Surrogate-model predictions

ML-r2SCAN+rVV10 gives Cu₂GeS₃(010) (Cc)/Dy₂O₃(110) (Ia3̄) a work of separation of 1.2 J/m². ML-r2SCAN+rVV10 gives TiSi₂(001) (Fddd)/Co₂FeAl(111) (Fm3̄m) a work of separation of 4.4 J/m².